Estimated by a model fitted to DFT

We ran ML-HSE06 on the (Y_{Hf}–Li_{Hf}) defect complex in ordered Hf0.5Zr0.5O2 (space group Pc, #7) (chemically ordered alloy) (remark: shallow levels aren't counted) and found that its (2-/4-) CTL above the VBM is 1.93 eV.